{"formula": "K2O2Po2Rb3Y", "sg": "R-3m, no. 166", "xc": "ML-r²SCAN with spin–orbit coupling", "conduction-band spin-splitting coefficient α [eV Å]": 0.0000}
{"formula": "AsIn2LiS2", "sg": "I-4m2, no. 119", "xc": "ML-HSE06", "optical anisotropy Δn": 0.047}